Surrogate-model predictions

Task: estimate the ML-r2SCAN+rVV10 result for HgCdO$_2$(010)/RbO(011).
Answer: W$_{sep}$ 0.45 J m⁻²

Task: estimate the ML-r2SCAN+rVV10 result for Ti$_3$O(0001)/VH$_2$(111).
Answer: W$_{sep}$ 4.22 J m⁻²